compound; space group; functional; remark; result
non-crystalline Sr42Te38Sb20; -; ML-r²SCAN+rVV10; a learned potential made the glass; material density 5.03 g/cm3
VBiO4; Pnma, No. 62; ML-DFT (r2SCAN); -; r2SCAN electronic dielectric constant 5.22